| Formula | Functional | Remark | Static dielectric constant |
|---|---|---|---|
| amorphous Te80Bi14Y6 oxide | ML-r2SCAN | a learned potential made the glass | 22.4 |
| 54SnO₂·23ZnO·23WO₃ glass | ML-r2SCAN | a learned potential made the glass | 14.4 |
| Si₁₉C₅₃H₂₈ glass (at.%, ρ = 1.862 g/cm³) | ML-r2SCAN | a learned potential made the glass | 7.8 |
| 52.7In₂O₃·16.8ZnO·18.3SnO₂·12.2SiO₂ glass | ML-r2SCAN | a learned potential made the glass | 14.9 |
| 94.7SiO₂·3.2Y₂O₃·2.1Al₂O₃ glass | ML-r2SCAN | a learned potential made the glass | 4.44 |
| amorphous Ge50Hf29Sr21 oxide | ML-r2SCAN | a learned potential made the glass | 11.4 |
| 36.1B₂O₃·49MgO·15GeO₂ glass | ML-r2SCAN | a learned potential made the glass | 6.40 |
| amorphous Sn58Al30La12 oxide | ML-r2SCAN | a learned potential made the glass | 14.2 |
| amorphous Al71Hf16Si13 oxynitride with 50% N | ML-r2SCAN | a learned potential made the glass | 11.5 |
| 49.3La₂O₃·40.3PbO·10.4SiO₂ glass | ML-r2SCAN | a learned potential made the glass | 22.8 |
| La₃₇Te₂₅S₃₈ glass | ML-r2SCAN | a learned potential made the glass | 23.9 |
| 57ZnO·16.3In₂O₃·20.9SnO₂·5.8SiO₂ glass | ML-r2SCAN | a learned potential made the glass | 14.2 |
| Ge₆Sb₃₅Se₉S₅₀ glass | ML-r2SCAN | a learned potential made the glass | 18.3 |
| amorphous Sb53Sn33Bi14 oxide | ML-r2SCAN | a learned potential made the glass | 16.1 |
| W₁₅Si₄₉H₃₆ glass (ρ = 2.154 g/cm³) | ML-r2SCAN | a learned potential made the glass | 13.9 |
| amorphous Pb74Lu26 oxide | ML-r2SCAN | a learned potential made the glass | 18.3 |